A machine-learned model estimated all of the following values to approximate the stated functional; they are not calculations or measurements. Some random noise has been added.

This section concerns an extra C atom between lattice sites in the interfacial region of NiSi2/Ge(111) (remark: an idealized interface), whose dopant segregation energy (positive if the dopant prefers the semiconductor interior to every interface site) in ML-estimated r2SCAN is -1.35 eV.
For the association energy (energy released on pairing, with all species neutral) for the Ba-on-In substitution with substitutional Mn on the In site as its nearest neighbour in bixbyite In2O3, the ML-estimated HSE06 value is 1.1 eV.
ML-estimated r2SCAN predicts the work of separation (relaxed, with the impurity staying on whichever surface gives the lower energy) for Al3Sc(111) in contact with Ta2C(0001) (anti-CdI2 structure) across an interface containing 1/4 ML of N (remark: not checked against measurements) to be 3.3 J/m².
Based on ML-estimated HSE06, the neutral binding energy (referenced to the two isolated neutral defects, positive if pairing is favoured) for the 1NN complex of substitutional S on the As site with the Ru_i defect in zinc-blende AlAs is estimated at about 0.4 eV.
Applied to substitutional Si on the Be site adjacent to a single H interstitial in BeO, ML-estimated HSE06 gives the defect binding energy (pair and separate parts all uncharged, positive means bound) as about 0.39 eV.
What does ML-estimated r2SCAN give for the dopant segregation energy of the Zn-on-Ge substitution at the boundary between Ge(111) and a film of Pd2Si (remark: an idealized interface)? -0.96 eV.
Within ML-estimated r2SCAN, the best-site segregation energy for an extra Zr atom between lattice sites at an interface site in the Gd (hcp)/Si(001) stack (remark: an idealized interface) comes to -1.3 eV.
For interstitial Na at the junction of Pb and Ge(001) (remark: an idealized interface), ML-estimated r2SCAN gives the segregation energy (energy change on moving the dopant from inside the semiconductor to its most stable interface site) as -1.55 eV.
Our ML-estimated HSE06 estimate of the pairwise binding energy for the Zr_i defect immediately neighbouring Y on the Si sublattice in Si (Fd-3m) (remark: all defects neutral) is about 2.35 eV.
The ML-estimated HSE06 result for the pair dissociation energy (energy needed to split the neutral pair into isolated neutral defects) of a pair of adjacent defects in monoclinic ZrO2 comprising W on the Zr sublattice and Sr substituting for Zr is 2.0 eV.
If you need the bulk-to-interface segregation energy for an extra Nb atom between lattice sites at the plane of contact between Rh2Ge (Co2Si type) and Si(001) (remark: an idealized interface), ML-estimated r2SCAN gives -2.2 eV.
ML-estimated HSE06 neutral complex binding energy for interstitial Cl and substitutional Hf on the Ga site side by side in Ga2O3: 3.2 eV.
With ML-estimated HSE06, the pair stabilization energy (energy saved by combining two neutral defects into a neutral complex) for a defect pair in GaP (F-43m) with Na at an interstitial site next to the N-on-P substitution is 0.5 eV.
With exchange and correlation described by ML-estimated r2SCAN, the interface segregation energy for an interface between Rh (fcc) and Si(001) containing Ga on a host lattice site (remark: an idealized interface) is -0.5 eV.
